Surrogate-model predictions

TaSb₂ (001)/NiGe (001) was studied in ML-predicted r2SCAN+rVV10, where its work of separation equals 2.7 J/m². Within ML-predicted r2SCAN+rVV10, TaS₃ (102̄)/TaP (001) is found to have a work of separation of 2.95 J/m². TiPtSn (110)/SnSe (010) (Cmcm) was studied in ML-predicted r2SCAN+rVV10, where its work of separation equals 1.51 J/m². Cr₃C₂ (100)/Ti₃AlN (110) was studied in ML-predicted r2SCAN+rVV10, where its work of separation equals 4.98 J/m². Within ML-predicted r2SCAN+rVV10, BiO₂ (100)/ZrSe₃ (001) is found to have a work of separation of 0.23 J/m². Nb₃Pt (111)/Fe (111) was studied in ML-predicted r2SCAN+rVV10, where its work of separation equals 5.51 J/m². Mo (110)/Ti₃SiC₂ (101̄2) was studied in ML-predicted r2SCAN+rVV10, where its work of separation equals 4.51 J/m². Within ML-predicted r2SCAN+rVV10, BeS (110)/Sr₄P₂O (001) is found to have a work of separation of 0.95 J/m². I4/mcm Zr2Ni(101) on P63/mmc Co(0001) was studied in ML-predicted r2SCAN+rVV10, where its work of separation equals 3.99 J/m². ZrSiS (001)/Lu₂WO₆ (001) was studied in ML-predicted r2SCAN+rVV10 (remark: this method failed a lab check: work of separation), where its work of separation equals 0.8 J/m². Within ML-predicted r2SCAN+rVV10, Pd₇Se₄ (100)/HfC (100) is found to have a work of separation of 2.29 J/m². Ga₂Se₃ (010)/AgCuS (110) was studied in ML-predicted r2SCAN+rVV10, where its work of separation equals 0.55 J/m². Within ML-predicted r2SCAN+rVV10, Nb₃B₂ (100)/Nb₂AlC (0001) is found to have a work of separation of 5.04 J/m². Within ML-predicted r2SCAN+rVV10, Nb₃Al₂C (100)/YSb (100) is found to have a work of separation of 2.02 J/m². NbB (111)/AgAlS₂ (101) was studied in ML-predicted r2SCAN+rVV10 (remark: this method failed a lab check: work of separation), where its work of separation equals 1.79 J/m². Pmmm KAuO2(011) on C2/c Y2SiO5(20-1) was studied in ML-predicted r2SCAN+rVV10, where its work of separation equals 0.79 J/m². Within ML-predicted r2SCAN+rVV10, TiN (100)/Pd₃Te₂ (110) is found to have a work of separation of 1.28 J/m². Sr (001) on a W₂B (101) substrate was studied in ML-predicted r2SCAN+rVV10 (remark: this method has passed no lab check, and failed one on pairs that react), where its work of separation equals 2.19 J/m². Within ML-predicted r2SCAN+rVV10, K₂S (110)/Ca₃SiO (001) is found to have a work of separation of 0.66 J/m². Within ML-predicted r2SCAN+rVV10, fcc Co (110)/RbTbSe₂ (101̄4) (remark: this method failed a lab check: work of separation) is found to have a work of separation of 1.24 J/m². Sr₂Ge (001)/NaTmS₂ (101̄4) was studied in ML-predicted r2SCAN+rVV10, where its work of separation equals 0.86 J/m². Within ML-predicted r2SCAN+rVV10, Im-3m Mo(110) on P63/mmc Pt2B(0001) is found to have a work of separation of 5.03 J/m². Ca (110)/AuZn (100) was studied in ML-predicted r2SCAN+rVV10, where its work of separation equals 2.52 J/m². CuTe (001)/PdGe (111) was studied in ML-predicted r2SCAN+rVV10, where its work of separation equals 0.94 J/m².